ML-r²SCAN predicts that the amorphous SiO$_2$/HfO$_2$ interface modified by an oxide layer of 50 at.% La and 50 at.% Ti on a cation basis (remark: a learned potential made the glass; this method failed a lab check; the HfO2 is largely crystalline) has a shift in threshold voltage of -0.355 V.